| Compound | Symmetry | Functional | Result |
|---|---|---|---|
| orthorhombic Sc$_{4}$AuSbO | Cmcm | ML-DFT-HSE06 | estimated band-gap energy 0.00 eV |
| tetragonal AlInAs$_{2}$(001) [zincblende (100)] grown on monoclinic LaVO$_{4}$(010), coincidence cell 3 | - | ML-r2SCAN+rVV10 with HSE06 band edges | valence-band offset (AlInAs$_{2}$ minus LaVO$_{4}$) 4.08 eV |